These calculated values have been blurred a little, so none is exact

Task: estimate the approximate HSE06 result for N on P's site next to Zn on In's site in zinc-blende InP (remark: at or just beyond a band edge in HSE06).
Answer: transition level below conduction band (0/-1) 1.45 eV

Q: What does approximate HSE06 give for S_O–V_O pair, q = +2 in HfO2 (monoclinic)?
A: The migration barrier (within the (1 0 0) plane) is 2.73 eV.

Task: estimate the approximate HSE06 result for F on O's site next to a vacancy of Mg in rock-salt MgO.
Answer: binding energy when E_F lies at the valence band's top 0.12 eV

Task: estimate the approximate HSE06 result for one Ti atom in place of a host Al atom as a nearest neighbour of one H atom in an interstitial position in sapphire (Al2O3).
Answer: ε(0/-1) referenced to the valence band edge 5.06 eV

Q: What does approximate HSE06 give for the Be_Si-Cl_C pair in 4H-SiC?
A: The binding energy (positive if they attract) (between neutral defects) is 7.39 eV.

Task: estimate the approximate HSE06 result for a Mg atom occupying a Ga site beside Cl replacing an O atom in β-Ga2O3.
Answer: binding energy for all-neutral constituents 4.33 eV

Q: What does approximate HSE06 give for Ge on Si's site next to interstitial O in α-quartz SiO2?
A: The equilibrium binding energy at mid-gap is 0.17 eV.

Q: What does approximate HSE06 give for a N atom at an interstitial site in wurtzite AlN (P63mc)?
A: The location of ε(-1/-3) above the valence band edge is 5.24 eV.

Q: What does approximate HSE06 give for In at a site normally held by Si in the first coordination shell of Ni at an interstitial site in silicon?
A: The binding energy (positive if they attract) (In_Si(-1) + Ni_i(0) → In_Si–Ni_i(-1)) is 0.02 eV.

Q: What does approximate HSE06 give for a single F atom replacing O and substitutional Al on the Si site side by side in Si2N2O (Cmc21)?
A: The energy of the 0/-2 transition above the valence band top is 4.57 eV.

Q: What does approximate HSE06 give for W on the Hf sublattice directly beside a single N atom replacing O in HfZrO4 (Pc) (an ordered alloy) (remark: N_O–W_Hf(+5) may not be converged; a level of N_O–W_Hf may be missing)?
A: The pair binding energy at total charge +5 is -0.74 eV.

Task: estimate the approximate r2SCAN result for Ta(i) [+2] in Si3N4 (P63/m) (β-phase, unpaired electrons: 3).
Answer: migration barrier (along [0 0 1]) 1.85 eV

Q: What does approximate HSE06 give for the nearest-neighbour pair of substitutional Mg on the B site and C substituting for N in h-BN (remark: C_N–Mg_B(-2) has rearranged away from the named sites)?
A: The binding energy (positive if they attract) (C_N(-1) + Mg_B(-1) → C_N–Mg_B(-2)) is 0.77 eV.

Q: What does approximate HSE06 give for boron migration by the vacancy mechanism in Sc2O3 (Ia-3) (bixbyite, on Sc's site, paired with a vacancy of Sc, charge -3)?
A: The migration energy (in all three dimensions) is 2.52 eV.

Q: What does approximate r2SCAN give for Sb migration by the vacancy mechanism in InGaAs2 (P-4m2) (ordered zinc-blende, on As's site, paired with a vacancy of As, charge +1)?
A: The kinetic barrier to long-range diffusion (in all three dimensions) is 2.73 eV.

Task: estimate the approximate HSE06 result for Li on Zn's site next to interstitial F in crystalline InGaZnO4, with Ga and Zn ordered in rows (remark: Li_Zn–F_i(0) can rearrange into a lower defect; Li_Zn–F_i can rearrange into a lower defect; F_i can rearrange into a lower defect).
Answer: neutral complex dissociation energy -0.06 eV

Q: What does approximate HSE06 give for the P_Si substitutional defect with a single Ti atom replacing Hf as its nearest neighbour in HfSiO4 (I41/amd)?
A: The binding energy (positive if they attract) (between neutral defects) is 3.17 eV.

Task: estimate the approximate HSE06 result for N substituting for S next to the Ta_Mo substitutional defect in bulk 2H-MoS2.
Answer: transition level above valence band (-1/-2) 0.65 eV

Task: estimate the approximate r2SCAN result for Ti-site Ge with an adjacent Ti vacancy in Ti (P63/mmc) (hcp).
Answer: activation energy for migration (within the (0 0 1) plane) 0.69 eV

Q: What does approximate HSE06 give for a complex of a single Cl atom replacing Te and a single Ga atom replacing Cd at nearest-neighbour separation in zinc-blende CdTe?
A: The binding energy (positive if they attract) (Cl_Te(+1) + Ga_Cd(+1) + 2 e⁻ → Cl_Te–Ga_Cd(0)) is 0.61 eV.

Task: estimate the approximate HSE06 result for a single Li atom replacing Ga with one Ca atom in place of a host Ga atom as its nearest neighbour in wurtzite GaN (remark: the host may rearrange around Ca_Ga–Li_Ga(0)).
Answer: energy released by the reaction Ca_Ga(0) + Li_Ga(0) → Ca_Ga–Li_Ga(0) 1.31 eV

Q: What does approximate HSE06 give for Ca on Zr's site next to a vacancy of O in monoclinic ZrO2?
A: The binding energy (positive if they attract) (Ca_Zr(-2) + v_O(+1) → Ca_Zr–v_O(-1)) is 0.55 eV.

Q: What does approximate HSE06 give for Li at a Be site paired with Li at a Be site in wurtzite BeO (P63mc)?
A: The Fermi-level-dependent binding energy at mid-gap is -0.44 eV.

Task: estimate the approximate HSE06 result for a complex of tin at a zinc site and a H_i interstitial in wurtzite ZnO (remark: Sn_Zn–H_i(+3) is lower with its parts further apart).
Answer: binding energy evaluated at the valence band's top -1.03 eV

Task: estimate the approximate r2SCAN result for Na(i) in charge state +1 in YF3 (orthorhombic).
Answer: activation energy for migration (along [0 1 0]) 1.61 eV

Task: estimate the approximate HSE06 result for a complex of C on the S site and a H atom at an interstitial site in 2H-WS2 (P63/mmc).
Answer: charge-neutral pair binding energy 3.1 eV

Task: estimate the approximate r2SCAN result for vacancy-mediated N_P (V_P partner) with charge +1 in GaP (zinc-blende) (remark: At the lowest form or the saddle a carrier is only weakly bound, and spreads over much of the supercell).
Answer: diffusion barrier (in all three dimensions) 2.81 eV

Task: estimate the approximate HSE06 result for interstitial Pd in charge state +2 in SnO2 (P42/mnm) (rutile).
Answer: migration barrier (along [0 0 1]) 1.15 eV

Task: estimate the approximate HSE06 result for Si on Al's site in zinc-blende AlAs (remark: at or just beyond a band edge in HSE06).
Answer: transition level below conduction band (+1/-1) -0.05 eV

Q: What does approximate r2SCAN give for interstitially diffusing Co in the +1 charge state in LaAlO3 (rhombohedral) (remark: At the highest saddle the closed shell isn't the lowest electronic state; If the spin changes on the way, to 2 unpaired electrons, the barrier in r2SCAN could be as low as 1.99 eV; If the spin changes on the way, to 2 unpaired electrons, the barrier in HSE06 could be as low as 1.74 eV)?
A: The migration barrier (along [1 2 -1]) is 2.92 eV.

Q: What does approximate r2SCAN give for interstitially diffusing Au [+1] in Ge (Fd-3m) (diamond-cubic)?
A: The migration barrier (in all three dimensions) is 0.16 eV.

Task: estimate the approximate HSE06 result for an empty W lattice site and N on the Se sublattice side by side in 2H-WSe2.
Answer: binding energy with the Fermi level at mid-gap -0.45 eV